Estimated by a model fitted to DFT

hexagonal Co(101̄0) grown on TiSi₂(010) (Fddd) / ML-r2SCAN+rVV10 / ideal work of separation: 4.19 J/m^2
tetragonal TiAl(001) grown on fcc Pt(100) / ML-r2SCAN+rVV10 / ideal work of separation: 7.51 J/m^2
P21/c As2S3(010) on P213 RuSi(110) / ML-r2SCAN+rVV10 / ideal work of separation: 1.17 J/m^2
Y-terminated YB₂(112̄1)–Pt(001) interface / ML-r2SCAN+rVV10 (remark: this method has passed no lab check, and failed one on pairs that react) / ideal work of separation: 4.15 J/m^2
rhombohedral BaSnF₆(011̄2) grown on tetragonal Ag₂BaGeS₄(001) / ML-r2SCAN+rVV10 / ideal work of separation: 0.41 J/m^2
orthorhombic InPO₄(001) grown on cubic TlBr(110) / ML-r2SCAN+rVV10 / ideal work of separation: 0.89 J/m^2
monoclinic Pd₅B₂(201) grown on orthorhombic V₂C(010) / ML-r2SCAN+rVV10 / ideal work of separation: 3.9 J/m^2
Fm-3m Co(111) on Fm-3m K2PdCl6(111) / ML-r2SCAN+rVV10 (remark: this method failed a lab check: work of separation) / ideal work of separation: 1.49 J/m^2
P4/mmm MnIr(101) on P-3m1 Ta2C(01-11) / ML-r2SCAN+rVV10 / ideal work of separation: 4.15 J/m^2
cubic HfC(100) grown on L10 MnPt(001) / ML-r2SCAN+rVV10 / ideal work of separation: 2.88 J/m^2
trigonal Ge₂Sb₂Te₅(0001) grown on ferroelectric orthorhombic HfO₂(100) / ML-r2SCAN+rVV10 / ideal work of separation: 0.35 J/m^2
tetragonal CoSn₂(100) grown on tetragonal Cu₂ZnGeSe₄(101) / ML-r2SCAN+rVV10 (remark: this method failed a lab check: work of separation) / ideal work of separation: 1.05 J/m^2
hexagonal Ti(0001) grown on SiC(111)B (F4̄3m) / ML-r2SCAN+rVV10 (remark: this method failed a lab check: work of separation) / ideal work of separation: 6.37 J/m^2
tetragonal Ba₂CaWO₆(112) grown on cubic CsBr(110) / ML-r2SCAN+rVV10 / ideal work of separation: 0.71 J/m^2
Pnma CaSnO3(001) on P4mm BaTiO3(110) / ML-r2SCAN+rVV10 / ideal work of separation: 2.85 J/m^2
hexagonal Ru(101̄1) grown on cubic Xe(110) / ML-r2SCAN+rVV10 (remark: this method failed a lab check: work of separation) / ideal work of separation: 0.3 J/m^2
hexagonal Ti₂AlC(0001) grown on tetragonal Sr₄As₂O(001) / ML-r2SCAN+rVV10 (remark: this method failed a lab check: work of separation) / ideal work of separation: 1.35 J/m^2
Pm-3m LaMg(110) on Cmc21 Sr2Nb2O7(010) / ML-r2SCAN+rVV10 (remark: this method failed a lab check: work of separation) / ideal work of separation: 2.27 J/m^2
rhombohedral Ca₂PI(101̄4) grown on PbFCl-type BaHCl(001) / ML-r2SCAN+rVV10 / ideal work of separation: 0.75 J/m^2
cubic ZrRh₃(100) grown on hexagonal Pt₂Si₃(101̄0) / ML-r2SCAN+rVV10 / ideal work of separation: 4.32 J/m^2
cubic ThN(100) grown on tetragonal Y₂BiO₂(001) / ML-r2SCAN+rVV10 / ideal work of separation: 1.75 J/m^2
Mo₂C(101)–Y(0001) interface / ML-r2SCAN+rVV10 (remark: this method has passed no lab check, and failed one on pairs that react) / ideal work of separation: 3.68 J/m^2
CaCO₃(101̄4)–Ir(001) interface / ML-r2SCAN+rVV10 (remark: this method failed a lab check: a work of adhesion's change between two substrates) / ideal work of separation: 0.9 J/m^2
R-3c GaF3(0001) on C2/c SnNb2O6(100) / ML-r2SCAN+rVV10 / ideal work of separation: 0.48 J/m^2